Wherever a method is named below, the value is a machine-learned estimate of what it would give, not a calculation or measurement. Some random noise has been added.

Turning to a nearest-neighbor Cr_i–Ag_i pair in zinc-blende SiGe (ordered arrangement of the alloy atoms), the surrogate hybrid DFT (HSE06) binding energy (positive if they attract) (between neutral defects) amounts to 0.45 eV.
If you need the binding energy (positive if they attract) (between neutral defects) for a Cuᵢ-Pd_{Si} pair in diamond cubic Si (Fd3̄m), surrogate hybrid DFT (HSE06) gives 2.0 eV.
Surrogate hybrid DFT (HSE06) predicts the pair binding energy for neutral defects (positive = bound) for H on Si's site next to interstitial Pt in zinc-blende SiGe (F-43m, an ordered alloy) to be 2.9 eV.
Surrogate hybrid DFT (HSE06) predicts the association energy (positive means attraction) for neutral pair from neutral constituents for the Pd_Si–Ta_Si center in zincblende Si₀.₅Ge₀.₅ (an ordered alloy) to be 1.86 eV.
At the surrogate hybrid DFT (HSE06) level, the pair binding energy (neutral pair from neutral constituents, positive means attraction) for Mg at the Si position paired with interstitial Zn in zinc-blende SiGe (an ordered alloy) is 1.95 eV.
With exchange and correlation described by surrogate hybrid DFT (HSE06), the complex binding energy (positive if bound) for neutral pair from neutral constituents for Ag on Ge's site next to interstitial Nb in diamond-cubic Ge (Fd-3m) is 1.8 eV.
As for an interstitial S atom added to the Se4V cluster in Ge, the incremental binding energy (separate cluster and interstitial minus the combined complex, all neutral) with surrogate hybrid DFT (HSE06) comes out at 1.49 eV.
In this work, the binding energy (positive if they attract) (between neutral defects) for a pair made of selenium incorporated on the silicon sublattice and interstitial tantalum in zinc blende Si₀.₅Ge₀.₅ (chemically ordered alloy) at the surrogate hybrid DFT (HSE06) level is 0.5 eV.
Result for Ba on Si's site next to interstitial O in diamond cubic Si (Fd-3m), surrogate hybrid DFT (HSE06) level, complex binding energy (positive means attraction) for neutral defects: 1.57 eV.
Our surrogate hybrid DFT (HSE06) estimate of the pairing energy (positive = bound) for neutral pair from neutral constituents for the As_Si-Pt_i associate in Si-I is 0.56 eV.
Note on the vacancy-centred AlP2V cluster in diamond-cubic Ge: cluster binding energy (isolated neutral vacancy and dopants minus the neutral cluster) with surrogate hybrid DFT (HSE06) is 3.60 eV.
What does surrogate hybrid DFT (HSE06) give for the pair binding energy for neutral defects (positive if bound) of a Cu substitutional next to a vanadium interstitial defect in silicon? 2.3 eV.
For a defect pair of beryllium replacing germanium and bromine replacing silicon in zincblende Si0.5Ge0.5 (F-43m, alloy with ordered site occupancy), the binding energy Eb for neutral pair from neutral constituents (positive = bound) at the surrogate hybrid DFT (HSE06) level of theory is 2.3 eV.
[surrogate hybrid DFT (HSE06)] The total binding energy (energy released on assembling the neutral cluster from isolated neutral defects) for the Se3PV cluster in α-germanium is about 8.25 eV.
For a Zr–Ni defect pair (ZrGe–NiSi) in zincblende SiGe (F-43m, #216, ordered alloy), the binding energy for neutral defects (positive = bound) at the surrogate hybrid DFT (HSE06) level of theory is 2.22 eV.
The table lists the surrogate hybrid DFT (HSE06) trap binding energy (last interstitial only, all species neutral, positive if trapped) for Si containing a single Na interstitial attached to the vacancy-dopant cluster Al3V as 1.8 eV.
